ML estimates for possibly hypothetical materials (not calculations):

[ML-r2SCAN] Ag4La3Zn4 in Immm, no. 71, Ag/Zn site exchange, charge: 0: formation energy of a close antisite pair = -0.08 eV
[ML-r2SCAN+rVV10] Be3Mg2Se9Sn4Te6Zn6 in Cc, no. 9, Be/Zn site exchange, charge: 0: formation energy of a close antisite pair = -0.14 eV
[ML-r2SCAN] Sr2ScSbO6 in I4/m, Sc and Sb on each other's sites, charge: 0: formation energy of a close antisite pair = 1.35 eV
[ML-r2SCAN+U] Ba2MnO4 in I4/mmm, no. 139, Mn/Ba site exchange, charge: 0: formation energy of a close antisite pair = 6.35 eV
[ML-r2SCAN] AgAu2Cu2 in P4/mbm, no. 127, Au/Cu site exchange, charge: 0: formation energy of a close antisite pair = 0.17 eV
[ML-r2SCAN] CoAl (cobalt monoaluminide) in Pm-3m, no. 221, Al/Co site exchange, charge: 0: formation energy of a close antisite pair = 3.04 eV
[ML-r2SCAN+rVV10] Ge6SSe2Te3 in I-42d, no. 122, Te/Ge site exchange, charge: 0: formation energy of a close antisite pair = 1.19 eV
[ML-r2SCAN] Mg4O9Sb2 in P-3c1, no. 165, Sb/Mg site exchange, charge: 0: formation energy of a close antisite pair = 2.33 eV
[ML-r2SCAN] GaHf6N4 in Cmcm, no. 63, Ga/Hf site exchange, charge: 0: formation energy of a close antisite pair = 4.48 eV
[ML-r2SCAN] Be13Y in Fm-3c, no. 226, Y/Be site exchange, charge: 0: formation energy of a close antisite pair = 5.53 eV
[ML-r2SCAN] FeSbZr in P4/nmm, no. 129, Zr/Fe site exchange, charge: 0: formation energy of a close antisite pair = 1.99 eV
[ML-r2SCAN] antiperovskite Co3GaN, Ga/Co site exchange, charge: 0: formation energy of a close antisite pair = 2.50 eV
[ML-r2SCAN] AlTaO4 (aluminium tantalate) in C2/m, no. 12, Al/Ta site exchange, charge: 0: formation energy of a close antisite pair = 2.00 eV
[ML-r2SCAN] InPd2Y in Fm-3m, no. 225, Pd/In site exchange, charge: 0: formation energy of a close antisite pair = 1.53 eV
[ML-r2SCAN+rVV10] Cr2PdTe4 in Fd-3m, no. 227, Cr/Pd site exchange, charge: 0: formation energy of a close antisite pair = 0.14 eV
[ML-r2SCAN] EuIn3 in Pm-3m, no. 221, In/Eu site exchange, charge: 0: formation energy of a close antisite pair = 2.16 eV
[ML-r2SCAN] Al8Ti3 in C2/m, no. 12, Al/Ti site exchange, charge: 0: formation energy of a close antisite pair = 1.65 eV
[ML-r2SCAN] Cr2O10Pb2U in P-1, no. 2, Pb/U site exchange, charge: 0: formation energy of a close antisite pair = 2.54 eV
[ML-r2SCAN] CaGe2Rh3 in Imma, no. 74, Ca/Ge site exchange, charge: 0: formation energy of a close antisite pair = 3.00 eV
[ML-r2SCAN+rVV10] Li2ZrTe3 in I4/mmm, Li and Zr on each other's sites, charge: 0: formation energy of a close antisite pair = 0.97 eV
[ML-r2SCAN] Pt3Ga in I4/mcm, Ga and Pt on each other's sites, charge: 0: formation energy of a close antisite pair = 1.41 eV
[ML-r2SCAN+rVV10] Bi4GeSe8 in F-43m, no. 216, Bi/Ge site exchange, charge: 0: formation energy of a close antisite pair = 1.05 eV
[ML-r2SCAN+rVV10] RbSc2ThTe2 in P4/mmm, Te and Th on each other's sites, charge: 0: formation energy of a close antisite pair = 2.48 eV
[ML-r2SCAN] Ge2Mg2Sr in I4/mmm, no. 139, Ge/Mg site exchange, charge: 0: formation energy of a close antisite pair = 1.93 eV